A fitted model's guesses for known or invented materials.

As$_{10}$Cs$_3$O$_{38}$Zn$_6$ (#2) / ML-r2SCAN+U / stiffness coefficient c$_{11}$: 60 GPa
IrRh$_2$Sc$_3$ (#123) / ML-r2SCAN / electronic density of states at the Fermi level N(E$_F$): 0.26 per eV per atom
AlAsO$_5$Pt (#31), calculated at 300 K / ML-r2SCAN+rVV10 / median group velocity v$_g$ of the heat carriers: 3.1 km s⁻¹
Ge$_2$OSr$_6$Zr (#14) / ML-r2SCAN+rVV10 / crystal density: 4.2 g/cm^3
AlNi$_3$Sn$_2$Sr$_2$ (#156) / ML-r2SCAN / mean sound velocity v$_m$: 2.6 km s⁻¹
MgMoO$_6$Sn (#149) / ML-r2SCAN+U and HSE06 / largest shear piezoelectric strain coefficient: 13 pC/N
Al$_2$LaSc$_3$ (#65) / ML-r2SCAN / stiffness coefficient c$_{13}$: 49 GPa
Al$_3$Ir$_8$Sc$_4$Si (#221) / ML-r2SCAN / absorption cross section per unit volume of a small sphere in water from 700 to 1350 nm: 4.4 μm²/μm³
Co$_7$FeIn$_6$Pd$_{18}$Sb$_3$ (#25) / ML-r2SCAN / reflectivity at the bottom of the spectral dip: 52 %
C2H2O4 (Pbca) / ML-r2SCAN+rVV10 / VB1–VB2 splitting: 0.00 eV
C$_8$H$_4$N$_8$ (#4) / ML-r2SCAN+rVV10 / estimated volumetric deformation potential of the energy gap: 1.0 eV
HgC$_4$Br$_2$H$_4$Cl$_2$ (#4) / ML-r2SCAN+rVV10 and r2SCAN / IR intensity summed over all modes: 1855 km/mol